Surrogate-model predictions

ML-predicted DFT-r2SCAN run on rutile O2Ti (P42/mnm, #136), V_O-mediated As_O diffusion, singly positive finished: migration barrier = 1.81 eV
surrogate DFT-HSE06 run on C-type O3Sc2, complex of vanadium in an interstitial position and an O vacancy finished: binding energy Eb (positive = bound) for (V_O-vanadium_i)• from V_O× + vanadium_i• = 1.21 eV
estimated DFT-r2SCAN run on bulk 2H-S2W (P63/mmc, #194), vanadium hopping between interstitial positions, singly positive finished: migration barrier = 1.27 eV
ML-estimated DFT-r2SCAN run on bulk 2H-MoS2 (P63/mmc, #194), Ni hopping between interstitial positions, singly positive finished: migration barrier = 0.6 eV